Learned estimates of DFT results for real and hypothetical materials (not simulated directly).

Calculations on monoclinic Ca10SiBP10 [#12] with ML-r2SCAN yield an elastic constant C13 of 33 GPa.
With ML-r2SCAN+rVV10, we obtain for monoclinic C8H6Br2ScN4 [#14] an elastic constant C13 of 11 GPa.